Estimated by a model fitted to DFT

* HfO2 in Pca21, extra C atom between lattice sites directly beside the P_Hf substitutional defect: surrogate HSE06 (remark: shallow levels aren't counted) -3/-5 transition level relative to the CBM (downward) 0.55 eV
* rutile SnO2, Ga substituting for Sn next to S at an O site: ML-estimated HSE06 (remark: shallow levels aren't counted) E_C − ε(+3/+1) 1.4 eV
* orthorhombic Si2N2O, N in place of one O atom next to a Sr atom occupying a Si site: ML-predicted HSE06 (remark: shallow levels aren't counted) -1/-2 level below the conduction band minimum 3.22 eV
* β-Si3N4, Sn substituting for Si paired with a Zr_Si substitution: estimated HSE06 (remark: shallow levels aren't counted) transition level below conduction band (+1/0) 5.78 eV
* MgO in Fm-3m, nearest-neighbour configuration of Ti at a site normally held by Mg and substitutional C on the Mg site: ML-predicted HSE06 (remark: shallow levels aren't counted) +1/0 level below the conduction band minimum 1.99 eV
* wurtzite AlN, substitutional Re on the Al sublattice paired with a W_Al substitution: ML-predicted HSE06 (remark: shallow levels aren't counted) depth of the +4/+3 level below the CBM 4.58 eV
* HfSiO4 in I41/amd, Nb on Hf's site next to a vacancy of Si: ML-predicted HSE06 (remark: shallow levels aren't counted) distance of the -3/-4 level below the conduction band 1.79 eV
* alpha-Ge, Ni atom at an interstitial site beside interstitial F: ML-estimated HSE06 (remark: shallow levels aren't counted) +1/-1 thermodynamic level below the CBM 0.64 eV